Estimated by a model fitted to DFT

crystal, functional, remark, work of separation [J/m²]
orthorhombic Cu3Sn(100) with a monoclinic Pt3Si(110) overlayer, surrogate r2SCAN+rVV10, -, 2.99
cubic AlP(110) with a cubic Nb3Sn(110) overlayer, surrogate r2SCAN+rVV10, this method failed a lab check: work of separation, 3.41
cubic SiGe(110) with a cubic ZnTe(110) overlayer, surrogate r2SCAN+rVV10, -, 1.1
tetragonal AgInS2(110) with a cubic Mg2Sn(110) overlayer, surrogate r2SCAN+rVV10, -, 0.99